# Learned estimates of DFT results for known or invented materials (not calculations)

ML-r²SCAN run on Ta4GaAlB2 (space group P-6m2) finished: K0 = 189 GPa
ML-r2SCAN and r2SCAN+rVV10 run on Li3LaP2 (space group P-3m1) finished: static dielectric constant = 26